At the ML-r2SCAN meta-GGA level, a-Nb54Hf11B35 (remark: a learned potential made the glass) shows a volumetric mass density of 8.4 g/cm³.

At the ML-r2SCAN meta-GGA level, the (10-12) surface of UNi2 in P63/mmc shows an E_surf of 1.8 J/m².

At the ML-HSE06 hybrid DFT level, PdNiLaO4 in Imma shows a predicted electronic band gap of 0.6 eV.

At the ML model of a dielectric-dependent hybrid with spin–orbit coupling level, the interface of β-Al1.25In0.25Ga0.5O3 with β-Al0.25Ga1.75O3 (substrate: β-Al0.5In0.25Ga1.25O3(001)) (remark: this method failed a lab check) shows a band offset CBM(second layer) − CBM(first layer) of -0.5 eV.

At the ML-HSE06, on the structure from r2SCAN+U level, TaCu3O4 in I23 shows a clamped-ion dielectric permittivity ε(∞) of 4.7.

According to ML-r2SCAN and HSE06, BiAgSr2O6 in C2/m has a low-frequency dielectric constant of 13.

At the ML-r2SCAN meta-GGA level, Zn2SrBa3 in P4/mmm shows a bulk modulus of 16 GPa.

At the ML-r2SCAN+rVV10 with HSE06 band edges level, monolayer BiOCl supported on Co (10-10) (remark: this method failed a lab check) shows a Schottky barrier Φn of -0.4 eV.

According to ML-r2SCAN meta-GGA, amorphous Co71Hf29 (remark: a learned potential made the glass) has a volumetric mass density of 11.4 g/cm³.

According to ML-r2SCAN+rVV10 with HSE06 band edges, a Ni interstitial defect in BaS3 in P-421m (remark: further charges may be stable) has an ε(0/−1) − Ev of 1.9 eV.

At the ML-HSE06 hybrid DFT level, W3U3Na2K4O18 in P-1 shows a predicted electronic band gap of 1.0 eV.

According to ML-r2SCAN+rVV10, N12H12BrIO2 in P-1 has a mh* of 9 m₀.